# Neural-network predictions for real and hypothetical materials

crystal	space group	functional	elastic constant (C11) [GPa]
HfTiIr4In2	No. 123	ML-r²SCAN	338